| crystal | space group | functional | predicted gap slope with log volume [eV] |
|---|---|---|---|
| C10H16TiO9S | No. 4 | ML-r2SCAN+rVV10 | 0.67 |
| Li4Y3BiS8 | No. 166 | ML-r2SCAN+rVV10 | 3.23 |
| Ag5NbO5 | No. 146 | ML-r2SCAN meta-GGA | 0.00 |
| AlIn2TeN5 | No. 87 | ML-r2SCAN+rVV10 | -4.93 |